Estimates only: a machine-learned model predicted what each named method would give, and no value below is a calculation or measurement. Some random noise has been added.

Going by ML-estimated HSE06, the pair binding strength (energy by which the neutral pair lies below its separate neutral constituents) for the nearest-neighbour pair of a single Ru interstitial and one Au atom in an interstitial position in BAs (F-43m) should be 1.7 eV.
Question: For InGaAs2 (P-4m2) in which a single In vacancy has captured one F atom in an interstitial position (remark: all defects neutral), what is the pairwise binding energy in ML-estimated HSE06? Answer: 1.0 eV.
At the ML-estimated HSE06 level, the binding energy (energy released when two neutral defects form a neutral pair) for the F-on-Se substitution as a nearest neighbour of a single Li adatom in monolayer WSe2 is 1.16 eV.
The ML-estimated HSE06 functional places the pair stabilization energy (energy saved by combining two neutral defects into a neutral complex) for the 1NN complex of B at an interstitial site with a single Co interstitial in bixbyite Sc2O3 at 1.7 eV.
We report the ML-estimated HSE06 defect-pair binding energy for one Si atom in place of a host Zn atom in the first coordination shell of Cl substituting for S in ZnS (F-43m) (remark: all defects neutral) as about 0.9 eV.
The ML-estimated HSE06 number for the neutral binding energy (referenced to the two isolated neutral defects, positive if pairing is favoured) of Co on the La sublattice as a nearest neighbour of Ti occupying one La site in hexagonal La2O3 is about 1.4 eV.
For the pair binding energy of F on the O sublattice immediately neighbouring one Co atom in place of a host Sc atom in Sc2O3 (remark: all defects neutral), ML-estimated HSE06 yields about 1.13 eV.
This section concerns the Si-on-O substitution as a nearest neighbour of an extra Au atom between lattice sites in wurtzite BeO, whose neutral binding energy (referenced to the two isolated neutral defects, positive if pairing is favoured) in ML-estimated HSE06 is 2.4 eV.
ML-estimated HSE06 | interstitial Ti adjacent to vanadium at an interstitial site in GeO2 (P3121) | pair dissociation energy (energy needed to split the neutral pair into isolated neutral defects) | 0.1 eV
The short answer is that the ML-estimated HSE06 neutral complex binding energy for the nearest-neighbour pair of the Ba_Hf substitutional defect and one Nb atom in an interstitial position in HfO2 (P21/c) is 6.0 eV.
